ML estimates for materials that may not exist (not simulated directly)

Formula  Theory  Remark  Electron barrier [eV]
amorphous PrSmO3 on 4H-SiC  ML-r²SCAN with hybrid band edges  a learned potential made the glass; this method failed a lab check; 4f levels left out  -0.3
amorphous La$_{0.8}$Ta$_{0.2}$O$_{1.7}$–4H-SiC interface  ML-r²SCAN with hybrid band edges  a learned potential made the glass; this method failed a lab check  0.3
amorphous B2Ca2O5 on monolayer WS2  ML-r²SCAN with hybrid band edges  a learned potential made the glass; this method failed a lab check  3.2
amorphous Hf0.7Zr0.3O1.45N0.36 on 4H-SiC  ML-r²SCAN with hybrid band edges  a learned potential made the glass; this method failed a lab check  0.2
amorphous Al$_{0.5}$Ba$_{0.5}$O$_{0.76}$N$_{0.33}$–4H-SiC interface  ML-r²SCAN with hybrid band edges  a learned potential made the glass; this method failed a lab check  0.1
amorphous C0.9Ta0.1O1.25N0.53 on Ge  ML-r²SCAN with hybrid band edges  a learned potential made the glass; this method failed a lab check  2.3
amorphous Sm2O3 on GaN  ML-r²SCAN with hybrid band edges  a learned potential made the glass; this method failed a lab check; 4f levels left out  1.2
amorphous Ca$_{0.9}$Sc$_{0.1}$O$_{1.05}$–4H-SiC interface  ML-r²SCAN with hybrid band edges  a learned potential made the glass; this method failed a lab check  -0.5